# Properties predicted by machine learning for possibly hypothetical materials

Formula; Theory; Remark; ρ [g cm⁻³]
Fe77B10Nb7Ge6 glass; ML-r2SCAN; a learned potential made the glass; 7.6